## cadmium germanium arsenide (space group I-42d, tetragonal), As on the Cd site (As_Cd), in the growth that favours it most
ML-r2SCAN+rVV10 with HSE06 band edges results
remark: further charges may be stable
E_form (E_F at midgap): 1.48 eV

## amorphous silicon aluminum hafnium oxynitride (Si0.49Al0.32Hf0.19O1.205N0.423)
ML-r2SCAN+rVV10 results
remark: a learned potential made the glass
per-atom formation energy: -2.62 eV/atom

## Bi2Ru2O7(111) [Fd-3m] on a CdSe(10-10) [P63mc] substrate
ML-r2SCAN+rVV10 results
remark: this method failed a lab check
W_sep: 0.82 J/m2

## Ba3V3CBr3O10 (space group P-1, triclinic), (1 -1 0) surface, from the bulk band edges
ML-HSE06 results
ionization potential: 6.47 eV

## Cu2ZnNiO5 (space group C2/m, monoclinic)
ML-HSE06 results
estimated electronic band gap: 1.15 eV

## junction between Si1−xGex (x = 0.1875) and MgS grown on InP(110)
ML-HSE06 + SOC results
remark: this method failed a lab check
E_v(Si0.8125Ge0.1875) - E_v(MgS): 2.33 eV

## amorphous S0.77Te0.16Ge0.07
ML-r2SCAN with HSE06's shift results
remark: a learned potential made the glass; this method failed a lab check
estimated Tauc-plot optical bandgap: 1.47 eV

## Na4Sb2S7 (space group C2/c), (100) surface, from the bulk band edges
ML-HSE06 results
ionization potential: 6.03 eV

## VP(10-10) [P63/mmc]/BaZrO3(100) [Pm-3m] contact
ML-r2SCAN+rVV10 with HSE06 band edges results
remark: this method failed a lab check
n-type SBH: 1.87 eV

## Ni4Pt4Ga (space group I4/mmm, tetragonal), (1 0 1) surface
ML-r²SCAN results
surface energy: 1.98 J/m2

## Fm-3m ScAs(100) on Pmc21 AlGaN2(010) [wurtzite (10-10)]
ML-r2SCAN+rVV10 with HSE06 band edges results
remark: this method failed a lab check
n-type SBH: 1.98 eV

## SrNiS2 (space group P4/nmm, tetragonal), neutral vacancy on the S sublattice (V_S), S-rich
ML-r²SCAN results
E_f: 2.05 eV

## CaCoO3 (space group Cmcm)
ML-r2SCAN+D4 results
K_0: 179 GPa

## Cs3(SH)S (space group P21/c, monoclinic)
ML-HSE06 results
estimated electronic band gap: 2.93 eV

## Mg2Co2SiBiO8 (space group P21)
ML-r²SCAN results
electron effective mass m*: 3.9 m0

## Y7Sc8O26 (space group P1, triclinic)
ML-r2SCAN+U, with HSE06's ε∞ results
ε(0): 17.4

## Sc3O4(NO3) (space group P-1)
ML-HSE06 results
estimated electronic band gap: 4.23 eV

## Ta2O5(100) covered by Sb(0001)
ML-r2SCAN+rVV10 with HSE06 band edges results
n-type SBH: 0.59 eV

## Ag5Ni2Ga4 (space group Pbam)
ML-r²SCAN results
unscreened plasma frequency: 4.91 eV

## KNaBi2Sb4S11 (space group Pc, monoclinic)
ML-DD-r2SCANH with spin-orbit coupling results
estimated electronic band gap: 1.87 eV

## amorphous Si50La36Al8Sc6 oxide
ML-r²SCAN results
remark: a learned potential made the glass
ΔE_form: -3.31 eV/atom

## Ni4Nb2O9 (space group Pbcn), (100) surface, from the bulk band edges
ML-HSE06 results
ionization potential: 6.62 eV

## Ba2Al3Ga3O11 (space group Pnma, orthorhombic), (1 2 1) surface
ML-r²SCAN results
surface energy: 1.24 J/m2

## Al2O3(01-12) [R-3c] on a BaGeO3(001) [P212121] substrate
ML-r2SCAN+rVV10 results
remark: this method failed a lab check
W_sep: 1.30 J/m2